Surrogate-model predictions

ML-predicted HSE06 predicts that the Ti-Mg pair (Ti$_{\mathrm{Ga}}$–Mg$_{\mathrm{Ga}}$) in zinc-blende GaAs (remark: shallow levels aren't counted) has a transition level above valence band (0/-1) of 0.98 eV. ML-predicted HSE06 gives the Ca-B pair (Ca$_{\mathrm{Hf}}$–B$_{\mathrm{Hf}}$) in monoclinic HfO$_{2}$ (P2$_{1}$/c, #14) (remark: shallow levels aren't counted) a transition level above valence band (-1/-3) of 1.92 eV. surrogate r²SCAN predicts that Zr$_{\mathrm{i}}$ migration in rhombohedral YOF (2+ charge state) has a migration barrier of 2.08 eV. estimated r²SCAN gives Sn-vacancy-assisted migration of Sn-site W in rutile SnO$_{2}$ (4- charge state) a migration barrier of 3.63 eV.